# Machine-learning estimates

We ran ML-r²SCAN on the (40-1) surface plane of monoclinic Cu2Al2O5 in C2/m and found that its ionization energy is 5.77 eV.